Estimated by a model fitted to DFT

According to estimated r2SCAN+rVV10, fcc Pt(111) grown on cubic NaBr(110) (remark: this method failed a lab check: work of separation) has an ideal work of separation (W_sep) of 0.72 J m-2.
At the estimated r2SCAN+rVV10 level, MoSi2-type TaNi2(110) grown on hexagonal ScB2(10-11) shows an ideal work of separation (W_sep) of 3.99 J m-2.
At the estimated r2SCAN+rVV10 level, AlB2-type YSi2(11-20) grown on Heusler Co2FeGa(111) shows an ideal work of separation (W_sep) of 4.18 J m-2.
At the estimated r2SCAN+rVV10 level, cubic CoSi(110) grown on C15 NdMg2(110) shows an ideal work of separation (W_sep) of 2.86 J m-2.
At the estimated r2SCAN+rVV10 level, bcc Nb(100) grown on tetragonal Bi2O2Te(103) (remark: this method failed a lab check: work of separation) shows an ideal work of separation (W_sep) of 2.83 J m-2.
At the estimated r2SCAN+rVV10 level, Fm-3m NdSe(100) on R-3m Y2C(10-14) shows an ideal work of separation (W_sep) of 1.12 J m-2.
According to estimated r2SCAN+rVV10, Pm-3n Nb3Sn(110) on Pbcn MgTe2O5(001) (remark: this method failed a lab check: work of separation) has an ideal work of separation (W_sep) of 4.78 J m-2.
According to estimated r2SCAN+rVV10, cubic TiW(111) [bcc (111)] grown on cubic ZrMo2(100) has an ideal work of separation (W_sep) of 5.07 J m-2.
At the estimated r2SCAN+rVV10 level, hexagonal Zn(0001) grown on hexagonal Mo2GaC(10-10) shows an ideal work of separation (W_sep) of 1.77 J m-2.
According to estimated r2SCAN+rVV10, Fm-3m ThN(100) on Im-3 IrAs3(100) (remark: this method failed a lab check: work of separation) has an ideal work of separation (W_sep) of 2.18 J m-2.
According to estimated r2SCAN+rVV10, α-V2C(010) grown on α-Pt2Si(112) has an ideal work of separation (W_sep) of 3.73 J m-2.
At the estimated r2SCAN+rVV10 level, I4/mmm In(110) on Fd-3m Si(100) (remark: this method failed a lab check: work of separation) shows an ideal work of separation (W_sep) of 1.39 J m-2.
At the estimated r2SCAN+rVV10 level, tetragonal Pd4Se(100) grown on hexagonal Hf2S(0001) shows an ideal work of separation (W_sep) of 4.96 J m-2.
According to estimated r2SCAN+rVV10, orthorhombic perovskite NaMgF3(001) grown on orthorhombic YAlO3(001) has an ideal work of separation (W_sep) of 2.16 J m-2.
At the estimated r2SCAN+rVV10 level, orthorhombic PtGeSe(100) grown on cubic ZnSe2(100) shows an ideal work of separation (W_sep) of 0.94 J m-2.
According to estimated r2SCAN+rVV10, orthorhombic BaAg2(121) grown on cubic DyH2(111) has an ideal work of separation (W_sep) of 1.17 J m-2.